Machine-learned estimates follow: all values approximate what the named method would give, and none is a calculation or measurement. Some random noise has been added.

In ML-r2SCAN, the segregation energy (energy change on moving the dopant from inside the semiconductor to its most stable interface site) associated with substitutional Bi at the buried interface of TaRh3-covered Ge(110) (remark: an idealized interface) is -1.58 eV.
With exchange and correlation described by ML-r2SCAN, the relaxed separation energy per unit area for the Fe(110)/β-NaFeO2-type MgSiN2(100) junction incorporating an amount of H equivalent to 0.55 ML (remark: not checked against measurements) is 1.49 J/m².
According to ML-HSE06, the pairwise binding energy for H occupying one O site paired with the O monovacancy at nearest-neighbour distance in bixbyite Y2O3 (remark: all defects neutral) equals 1.9 eV.
Applied to a defect pair in monolayer MoTe2 with La substituting for Te next to a single Te vacancy, ML-HSE06 gives the neutral-pair binding energy (positive when the pair is more stable than its separate neutral parts) as about 0.6 eV.
Next is a pair of adjacent defects in SiGe, ordered as zinc blende (the real alloy is random) comprising As occupying one Si site and As substituting for Si, where ML-HSE06 puts the pair binding energy (energy of the isolated neutral defects minus that of the neutral pair) at about 0.7 eV.
